Machine-learning estimates, not calculations

## Pm-3m ZrIr3(110) on P4/nmm ThOSe(001)
ML-estimated r²SCAN+rVV10 results
remark: this method failed a lab check: work of separation
work of separation: 2 J m⁻²

## Fd-3m LaPt2(100) on P63/mmc Re(10-10)
ML-estimated r²SCAN+rVV10 results
work of separation: 3.5 J m⁻²

## film of cubic CdF<sub>2</sub>(111) on hexagonal Li<sub>3</sub>P(0001)
ML-estimated r²SCAN+rVV10 results
work of separation: 0.8 J m⁻²

## film of tetragonal Nb<sub>4</sub>O<sub>5</sub>(100) on half-Heusler LiZnN(110)
ML-estimated r²SCAN+rVV10 results
remark: this method failed a lab check: work of separation
work of separation: 3.7 J m⁻²

## film of bcc Li(110) on rhombohedral Ni<sub>3</sub>Se<sub>2</sub>(10-11)
ML-estimated r²SCAN+rVV10 results
work of separation: 1.8 J m⁻²

## film of tetragonal Ca<sub>4</sub>Sb<sub>2</sub>O(001) on cubic RbBr(110)
ML-estimated r²SCAN+rVV10 results
work of separation: 0.3 J m⁻²

## Ca(111) on ZnO(10−10) (wurtzite structure)
ML-estimated r²SCAN+rVV10 results
remark: this method failed a lab check: a work of adhesion's change between two substrates
work of separation: 1.8 J m⁻²

## film of α-NdB<sub>3</sub>O<sub>6</sub>(10-1) on orthorhombic Sr<sub>2</sub>Sn(001)
ML-estimated r²SCAN+rVV10 results
work of separation: 0.9 J m⁻²

## TiAl(101) on Ca-ended CaSnO3(010) (orthorhombic perovskite structure)
ML-estimated r²SCAN+rVV10 results
remark: this method failed a lab check: a work of adhesion's change between two substrates
work of separation: 1.5 J m⁻²

## Fm-3m KBr(100) on Fm-3m Rb2O(110)
ML-estimated r²SCAN+rVV10 results
work of separation: 0.4 J m⁻²

## film of tetragonal Zr<sub>3</sub>Te(100) on β′-TaRu(101)
ML-estimated r²SCAN+rVV10 results
work of separation: 3.1 J m⁻²

## film of cubic Nb<sub>3</sub>Sn(110) on bcc Na(111)
ML-estimated r²SCAN+rVV10 results
work of separation: 1.2 J m⁻²

## Cr(110) deposited on Al-terminated AlB<sub>2</sub>(0001)
ML-estimated r²SCAN+rVV10 results
remark: this method has passed no lab check, and failed one on pairs that react
work of separation: 4.2 J m⁻²

## film of marcasite-type OsSb<sub>2</sub>(010) on trigonal CaI<sub>2</sub>(0001)
ML-estimated r²SCAN+rVV10 results
work of separation: 0.2 J m⁻²

## P-6m2 TaN(10-10) on P42/mmc PtS(110)
ML-estimated r²SCAN+rVV10 results
remark: this method failed a lab check: work of separation
work of separation: 1.2 J m⁻²

## R-3m TlBiS2(0001) on Fm-3m Cs2PbCl6(111)
ML-estimated r²SCAN+rVV10 results
work of separation: 0.2 J m⁻²

## P63/mmc ZrNi3(10-10) on Pm-3m LaMg(110)
ML-estimated r²SCAN+rVV10 results
work of separation: 3.3 J m⁻²

## film of spinel ZnAl<sub>2</sub>S<sub>4</sub>(100) on cubic Y<sub>2</sub>Ti<sub>2</sub>O<sub>7</sub>(100)
ML-estimated r²SCAN+rVV10 results
work of separation: 1.5 J m⁻²

## Pm-3m LaPb3(110) on F-43m GaAs(110)
ML-estimated r²SCAN+rVV10 results
remark: this method failed a lab check: work of separation
work of separation: 1 J m⁻²

## film of α-MoGe<sub>2</sub>(101) on monoclinic Ta<sub>2</sub>Te<sub>3</sub>(20-1)
ML-estimated r²SCAN+rVV10 results
work of separation: 1.1 J m⁻²

## film of monoclinic Pt<sub>3</sub>Si(11-1) on rock-salt LiH(100)
ML-estimated r²SCAN+rVV10 results
remark: this method failed a lab check: work of separation
work of separation: 1.6 J m⁻²

## film of rock-salt InTe(111) on tetragonal WSi<sub>2</sub>(101)
ML-estimated r²SCAN+rVV10 results
work of separation: 1.3 J m⁻²

## film of loellingite FeAs<sub>2</sub>(010) on stannite Cu<sub>2</sub>CdGeTe<sub>4</sub>(001)
ML-estimated r²SCAN+rVV10 results
work of separation: 0.5 J m⁻²

## film of cubic CdSe(110) on tetragonal LaCuOSe(100)
ML-estimated r²SCAN+rVV10 results
work of separation: 0.6 J m⁻²

## film of rhombohedral YOF(0001) on cubic BAs(111)A
ML-estimated r²SCAN+rVV10 results
work of separation: 0.4 J m⁻²

## film of tetragonal WB(001) on tetragonal ZrO<sub>2</sub>(001)
ML-estimated r²SCAN+rVV10 results
remark: this method failed a lab check: work of separation
work of separation: 1.7 J m⁻²

## film of C15 NdPt<sub>2</sub>(111) on fcc Pd(100)
ML-estimated r²SCAN+rVV10 results
work of separation: 4 J m⁻²

## film of C15 HfMo<sub>2</sub>(100) on cubic ScPd<sub>3</sub>(100)
ML-estimated r²SCAN+rVV10 results
work of separation: 4.3 J m⁻²

## film of fcc Rh(111) on CsCl-type TlCl(100)
ML-estimated r²SCAN+rVV10 results
remark: this method failed a lab check: work of separation
work of separation: 0.8 J m⁻²

## film of tetragonal TiAl(001) on hexagonal SrPd<sub>5</sub>(10-10)
ML-estimated r²SCAN+rVV10 results
work of separation: 4.9 J m⁻²

## film of hexagonal HfB<sub>2</sub>(11-20) on orthorhombic Sr<sub>2</sub>Sn(100)
ML-estimated r²SCAN+rVV10 results
remark: this method failed a lab check: work of separation
work of separation: 2 J m⁻²

## film of α-Ga(111) on rock-salt KI(110)
ML-estimated r²SCAN+rVV10 results
remark: this method failed a lab check: work of separation
work of separation: 0.4 J m⁻²